Values estimated by a neural network for materials that may not exist (not first-principles results)

crystal	symmetry	theory	hole mass (along c) [m_e]
BaNbAl2AsO9	Imm2, #44	ML-r²SCAN	3.2
K9Na15Li6P10	C2/c, #15	ML-r²SCAN	5.9
K2Bi(BrO3)5	Aem2, #39	ML-r²SCAN	6.4
ScGaMoO6	P42nm	ML-r²SCAN	2.57
Na2TlDyCl6	R3, #146	ML-r2SCAN+rVV10	3.6
Na7VO6	Pna21, #33	ML-r²SCAN	21.2
Na2CoF5	Immm, #71	ML-r2SCAN+U	12.2
Sr4Zn2Ge5MoO18	P-1	ML-r²SCAN	8.9
Ca3Y3NaS8	Pna21, #33	ML-r²SCAN	1.80
Ag2Sc2ZrS6	P-31m, #162	ML-r²SCAN	0.45
ZnCrSnTeO8	C2221, #20	ML-r²SCAN	7.5
SnCrReO6	P312	ML-r2SCAN+U	2.55
HgRhPb4I8	P4mm	ML-r2SCAN+rVV10	2.30
InRhCl6	C2, #5	ML-r2SCAN+rVV10	3.0
Mg3W2O9	R-3m	ML-r²SCAN	3.6
YbRhO3	Pm, #6	ML-r2SCAN+U	3.7
Ag2V4O11	R-3c	ML-r²SCAN	6.7
ytterbium oxychloride	R-3m, #166	ML-r²SCAN	6.7
CsLiAl2F8	R-3	ML-r2SCAN+rVV10	17.5
Pt8CrO4(SO4)7	C2/c, #15	ML-r²SCAN	7.3
Na5CuO2S	P4/mmm	ML-r2SCAN+rVV10	6.5
Rb2Be2ZnSnTe4S2	C2/c	ML-r2SCAN+rVV10	1.64
silver permanganate	P21/c, #14	ML-r²SCAN	2.07
Ra2MgZrTe5	Cmc21, #36	ML-r²SCAN	0.68